- a-Ge$_{30}$Si$_6$Te$_{24}$S$_{40}$ (at.%): ML-r2SCAN+D3 (remark: a learned potential made the glass) formation energy per atom -0.20 eV per atom